{"formula": "CoAl/Si(111) interface, with Se segregation", "xc": "ML-DFT (r2SCAN)", "interface energy per unit area [J/m2]": 0.70}
{"formula": "amorphous B35Te35H30 at 2.109 g/cm³", "xc": "ML-r2SCAN+rVV10", "remark": "a learned potential made the glass", "Young's modulus (Y) [GPa]": 55}
{"formula": "orthorhombic calcium zirconate (CaZrO₃)", "sg": "Pnma", "case": "Gaᵢ", "xc": "an ML model of the study of a defect (r2SCAN, against HSE06's band edges, with one trapped carrier's self-interaction removed)", "remark": "further charges may be stable", "mid-gap defect formation energy in the most favourable chemical-potential limit [eV]": 1.51}
{"formula": "triclinic C₆H₆N₄O₈", "sg": "P1̄", "case": "Nᵢ", "xc": "ML-hybrid DFT (HSE06)", "remark": "further charges may be stable", "charge-state transition level (-1/0) referenced to the VBM [eV]": 2.84}
{"formula": "rhombohedral Sb(0001) contact to rhombohedral Al₂O₃(0001)", "xc": "ML-r2SCAN+rVV10 with HSE06 band edges", "remark": "this method failed a lab check", "Schottky barrier height for electrons [eV]": 5.14}
{"formula": "monoclinic PtIn₂Se₅", "sg": "C2/c", "case": "(Se_Pt + Pt_Se) defect complex, charge: 0", "xc": "ML-r2SCAN+rVV10", "antisite pair formation energy (nearby sites) [eV]": 2.08}
{"formula": "SiGe (15.625% Ge)/SiGe (3.125% Ge) heterojunction, strained to Si₀.₇₅Ge₀.₂₅ (001)", "xc": "ML-HSE06 + SOC", "remark": "this method failed a lab check", "CBO (Si₀.₉₆₈₇₅Ge₀.₀₃₁₂₅ − Si₀.₈₄₃₇₅Ge₀.₁₅₆₂₅) [eV]": -0.11}
{"formula": "triclinic C₁₄H₂₀GeN₁₈S₂", "sg": "P1̄", "xc": "ML-r2SCAN+rVV10", "bulk modulus B0 [GPa]": 15.1}
{"formula": "orthorhombic Rb₂HgTe₂", "sg": "Ibam", "xc": "ML-hybrid DFT (HSE06)", "estimated bandgap [eV]": 2.00}
{"formula": "amorphous Zn47Fe37In16 oxide", "xc": "ML-r2SCAN+rVV10", "remark": "a learned potential made the glass", "material density [g/cc]": 5.71}
{"formula": "melt-quenched amorphous Al₀.₅Sn₀.₄₁Zr₀.₀₉Ox", "xc": "ML-r2SCAN+rVV10", "remark": "a learned potential made the glass", "energy of formation [eV per atom]": -2.58}
{"formula": "PbZr2GeO6", "sg": "P21", "xc": "ML-DFT (r2SCAN)", "remark": "without LO-TO splitting", "highest phonon wavenumber at q = 0 (without LO–TO splitting) [cm-1]": 748}